Machine-learning estimates, not calculations

## polar orthorhombic HfO2, substitutional cadmium on the hafnium sublattice paired with a vacancy on the oxygen site
estimated HSE06 results
remark: shallow levels aren't counted
thermodynamic +2/0 level above the valence band: 0.83 eV

## 4H-SiC [P63mc], C_Si-Sc_C complex
estimated HSE06 results
remark: shallow levels aren't counted
transition level above valence band (+1/0): 1.21 eV